Estimates for ideal, clean interfaces

cubic magnesium aluminate (110) deposited on cubic cesium lead bromide (110); ML-estimated r2SCAN+rVV10; work of separation: 0.7 J/m²
hexagonal Ta4AlC3(0001) deposited on monoclinic ditellurium pentoxide (001); ML-estimated r2SCAN+rVV10 (remark: this method failed a lab check: work of separation); work of separation: 3.4 J/m²